Estimated by a model fitted to DFT

{"compound": "CuAu-I ordered InGaAs2", "system": "molybdenum–silicon complex (MoGa–SiIn), ordered alloy", "method": "ML-predicted HSE", "association energy (positive means attraction) for Mo_Ga^{0} + Si_In^{+1} -> (Mo_Ga–Si_In)^{+1} [eV]": 0.01}
{"compound": "C (carbon)", "space_group": "Fd-3m", "system": "substitutional gallium dopant paired with the vanadium interstitial", "method": "ML-estimated HSE", "remark": "shallow levels aren't counted", "acceptor level (0/-1) above E_v [eV]": 4.65}